Surrogate-model predictions

crystal  method  remark  W_sep [J/m^2]
TiGe2(010) on Ti2O3(0001)  ML-predicted r2SCAN+rVV10  -  1.97
VTc(100) on InBi(001)  ML-predicted r2SCAN+rVV10  -  2.74
Pd2B(010) on YAg(110)  ML-predicted r2SCAN+rVV10  -  2.89
TiB2(10-12) on TaN(11-20) (P-62m)  ML-predicted r2SCAN+rVV10  -  3.24
Cmcm V2B3(111) on Cmcm ScSi(001)  ML-predicted r2SCAN+rVV10  -  2.61
Im-3m Nb(111) on P63/mmc Ho(0001)  ML-predicted r2SCAN+rVV10  -  3.37
TiO(20-1) on Al(100)  ML-predicted r2SCAN+rVV10  -  1.89
TiAl(101) bonded to WSi-terminated W5Si3(110)  ML-predicted r2SCAN+rVV10  this method has passed no lab check, and failed one on pairs that react  4.14
CuAu(101) bonded to BaWO4(101)  ML-predicted r2SCAN+rVV10  this method failed a lab check: a work of adhesion's change between two substrates  0.51
R-3m Bi(0001) on R-3m KNdS2(10-11)  ML-predicted r2SCAN+rVV10  this method failed a lab check: work of separation  0.25
Sc(0001) on Ca-ended CaSnO3(010) (orthorhombic perovskite structure)  ML-predicted r2SCAN+rVV10  this method failed a lab check: a work of adhesion's change between two substrates  1.9
Im-3m Mo(100) on Pm-3m HoMg(110)  ML-predicted r2SCAN+rVV10  -  3.35